Approximate values: calculated results with some random noise added.

Note that the approximate r2SCAN+rVV10 ideal work of separation (W_sep) for the TiN(001)/Cd(0001) interface is 1.1 J/m^2.
Method: approximate r2SCAN+rVV10; property: separation work; structure: KHgF3(100) with a tetragonal GeO2(100) overlayer; value: 1.3 J/m^2.
The approximate r2SCAN+rVV10 data give the separation work for Cu3NbS4(110) with a LaTe(100) overlayer (remark: this method failed a lab check: work of separation) as 1.26 J/m^2.
Using approximate r2SCAN+rVV10, we find that the separation work for Si2N2O(110) with a W5Si3(101) overlayer (remark: this method failed a lab check: work of separation) is about 2.77 J/m^2.
When P63/mmc ZrNi3(0001) on R-3m PdCoO2(0001) is treated with approximate r2SCAN+rVV10, the separation work is about 4.75 J/m^2.
If you need the separation work for ZnF2(100) with a TaB2(10-12) overlayer (remark: this method failed a lab check: work of separation), approximate r2SCAN+rVV10 gives 1.4 J/m^2.
With approximate r2SCAN+rVV10, the ideal work of separation (W_sep) for the LaAlO3(11−20)/Mo(110) interface (remark: this method failed a lab check: a work of adhesion's change between two substrates) is about 2.2 J/m^2.
In approximate r2SCAN+rVV10, the separation work associated with hexagonal BN(0001) with a β-W(100) overlayer (remark: this method failed a lab check: work of separation) is about 1.34 J/m^2.
Approximate r2SCAN+rVV10 separation work for MoO3(100) with a ScGe2(010) overlayer (remark: this method failed a lab check: work of separation): 2.4 J/m^2.
Note on PdS2(001) with a Pt(100) overlayer (remark: this method failed a lab check: work of separation): separation work with approximate r2SCAN+rVV10 is 1.6 J/m^2.
In the approximate r2SCAN+rVV10 description of MgSc2S4(110) with a Ca(110) overlayer (remark: this method failed a lab check: work of separation), the separation work is about 0.90 J/m^2.
Modelling monoclinic Al2O3(100) with an InGaSb2(100) [zincblende (110)] overlayer with approximate r2SCAN+rVV10, one finds that the separation work is about 0.24 J/m^2.
This section concerns hexagonal MoTe2(0001) with a Ti3AlC(100) overlayer (remark: this method failed a lab check: work of separation), whose separation work in approximate r2SCAN+rVV10 is 0.93 J/m^2.
The entry for BiSe2(100) with a SiO2(100) (P41212) overlayer records the approximate r2SCAN+rVV10 separation work as about 1.7 J/m^2.
The separation work for Fm-3m ZrB12(111) on Pnnm RuP2(010) (remark: this method failed a lab check: work of separation), according to approximate r2SCAN+rVV10, is 3.6 J/m^2.
Approximate r2SCAN+rVV10 | the MgAl2O4(001)/Cu(111) interface (remark: this method failed a lab check: a work of adhesion's change between two substrates) | ideal work of separation (W_sep) | 0.76 J/m^2
